Approximate values from a learned model for known or invented materials (not first-principles results).

cubic ordered Hg0.25Zn0.75Te (P-43m, No. 215), (110)-oriented surface, from the bulk band edges | ML-r2SCAN | VBM depth below vacuum: 5.27 eV
SrMoO4 (112) with a Cu3Au (111) overlayer | ML-r2SCAN+rVV10 (remark: this method failed a lab check) | reversible work per unit area to separate the interface into two free surfaces: 0.66 J m-2
In(101) on Sc2Si2O7(110) (thortveitite structure) | ML-r2SCAN+rVV10 (remark: this method failed a lab check) | reversible work per unit area to separate the interface into two free surfaces: 0.40 J m-2
tetragonal Pr2Mg3Ru4O14 (I4/m, No. 87) | ML-r2SCAN | modulus of rigidity: 73 GPa
CdS/AlPSb (Sb fraction 0.4375) (substrate: In0.3375Al0.6625As(110)) | ML-HSE06+SOC (remark: this method failed a lab check) | CBO (AlP0.5625Sb0.4375 − CdS): 0.78 eV
hexagonal K6MnTe4 (P63mc, No. 186) | ML-r2SCAN+rVV10 | hole effective mass: 6.3 m_0
amorphous Ti0.7Zr0.3O2 on monolayer MoSe2 | ML-r2SCAN with hybrid band edges (remark: a learned potential made the glass; this method failed a lab check) | CBO (Ti0.7Zr0.3O2 − MoSe2): 0.30 eV
Al31.6Sr10.5O57.9 glass | ML-r2SCAN+rVV10 (remark: a learned potential made the glass) | dens.: 3.41 g cm⁻³
tetragonal KRbSn2BiAs (P42mc, No. 105) | ML-HSE06 with spin-orbit coupling where it matters, over all directions | me*: 0.32 m_0
monoclinic Sr2GeAs2 (P21/c, No. 14), H_i defect | ML-DD-RSH-CAM (remark: further charges may be stable) | E(0/−) - E_VBM: 0.58 eV
cubic actinium oxide (Ia-3, No. 206), (111)-oriented surface | ML-r2SCAN | VBM depth below vacuum: 4.47 eV
In0.125Ga0.875As0.8125P0.1875/Al0.5625Ga0.4375As on GaAs(001) | ML-HSE06+SOC (remark: this method failed a lab check) | CBO (Al0.5625Ga0.4375As − In0.125Ga0.875As0.8125P0.1875): 0.37 eV
hexagonal Pr5Ni19B6 (P6/mmm, No. 191), (10-12)-oriented surface | ML-r2SCAN | surface energy: 1.88 J m-2
amorphous Ti40Bi23Nb21Ta16 oxide | ML-r2SCAN+rVV10 (remark: a learned potential made the glass) | tensile modulus: 86 GPa
WRhB2 (Cmcm) | ML-r2SCAN | estimated band gap Eg: 0.00 eV
orthorhombic ordered Ta1.5Nb1.5Ir (Pmm2, No. 25) | ML-r2SCAN | formation enthalpy: -0.50 eV per atom
rhombohedral BaCaAgO2F (R-3m, No. 166) | ML-r2SCAN+rVV10 | me*: 0.87 m_0
germanium-tellurium-selenium glass (23 at.% Ge, 52 at.% Te and 25 at.% Se) | ML-r2SCAN with HSE06's shift (remark: a learned potential made the glass; this method failed a lab check) | estimated E_Tauc: 0.84 eV
Rh–Ga2AsSb (001) interface | ML-r2SCAN | interfacial energy: -0.46 J m-2
BaS3 (001) [P-421m]/PbS (100) [Fm-3m] heterojunction, coincidence cell 3 | ML-r2SCAN+rVV10 with HSE06 band edges | VBO (BaS3 − PbS): -2.02 eV
monoclinic Y3Pt4In7 (C2/m, No. 12), (10-1)-oriented surface | ML-r2SCAN+rVV10 | work function Φ: 4.03 eV
film of Ag (111) [Fm-3m] on Cu2ZnSnS4 (100) [I-4] | ML-r2SCAN+rVV10 (remark: this method failed a lab check) | work per unit area to separate the interface into two free surfaces: 1.13 J m-2
tetragonal La3VNTe3 (P4/nmm, No. 129) | ML-r2SCAN | formation enthalpy: -1.57 eV per atom
CrSr–a-Al2O3 interface | ML-r2SCAN (remark: a learned potential made the glass; this method failed a lab check) | effective work function: 3.31 eV